formula  space group  method  estimated bandgap energy [eV]
ordered Ga1.875Al0.125TeSe2  Cm  ML-HSEsol  2.0